Machine-learning estimates, not calculations

Crystal; Symmetry; Case; Method; Remark; Result
ordered Hf0.5Zr0.5O2; #7; N_{O}-Sc_{Zr}, ordered alloy structure; ML-estimated HSE06; shallow levels aren't counted; (+2/+3) CTL above the VBM 1.52 eV
beta-Si3N4; P63/m; Ba on Si's site next to interstitial Be; ML-predicted HSE06; shallow levels aren't counted; (-2/0) CTL above the VBM 4.92 eV
zincblende InP; -; Ba_{In}-H_{i}; estimated HSE06; shallow levels aren't counted; (0/+1) CTL above the VBM 0.03 eV
3C-SiC; F-43m; S on C's site next to interstitial Cr; estimated HSE06; shallow levels aren't counted; (+2/+3) CTL above the VBM 0.81 eV
zinc-blende GaP; F-43m; Nb on Ga's site next to Si on Ga's site; ML-estimated HSE06; shallow levels aren't counted; (+2/+3) CTL above the VBM 0.22 eV
2H-MoS2; #194; Mg_{Mo}-N_{S}; ML-estimated HSE06; shallow levels aren't counted; (-1/0) CTL above the VBM 0.17 eV
2H-WS2; #194; Sc_{W}-O_{i}; surrogate HSE06; shallow levels aren't counted; (-1/0) CTL above the VBM 0.15 eV
diamond cubic Si; Fd-3m; vacancy of Si next to interstitial Na; estimated HSE06; shallow levels aren't counted; (0/+1) CTL above the VBM 0.23 eV
rhombohedral LaAlO3; R-3c; Sc on Al's site next to interstitial H; ML-HSE06; shallow levels aren't counted; (-1/+1) CTL above the VBM 4.16 eV
MgO; #225; Na_{Mg}-Cl_{i}; ML-predicted HSE06; shallow levels aren't counted; (0/+1) CTL above the VBM 0.15 eV
polar orthorhombic HfO2; #29; Ca_{Hf}-Ti_{Hf}; ML-predicted HSE06; shallow levels aren't counted; (0/+1) CTL above the VBM 0.53 eV
α-GaN; -; Cl_{N}-V_{Ga}; ML-HSE06; shallow levels aren't counted; (-1/0) CTL above the VBM 1.56 eV
cuprite (Cu2O); -; Ag_{Cu}-N_{O}; ML-HSE06; shallow levels aren't counted; (0/+1) CTL above the VBM 0.22 eV
cubic diamond (C); -; Cl_{i}-Na_{i}; ML-HSE06; shallow levels aren't counted; (0/+1) CTL above the VBM 3.25 eV
theta-Al2O3; #12; Ta_{Al}-Co_{i}; ML-HSE06; shallow levels aren't counted; (-1/0) CTL above the VBM 5.79 eV
quartz (SiO2); #154; Be_{Si}-O_{i}; ML-HSE06; shallow levels aren't counted; (-4/-2) CTL above the VBM 5.98 eV